At the ML model of a dielectric-dependent hybrid with spin–orbit coupling level, β-Al0.5In0.25Ga1.25O3/β-Al1.25In0.25Ga0.5O3 on β-Al0.5In0.25Ga1.25O3(001) (remark: this method failed a lab check) shows a CBO (β-Al1.25In0.25Ga0.5O3 − β-Al0.5In0.25Ga1.25O3) of 0.4 eV.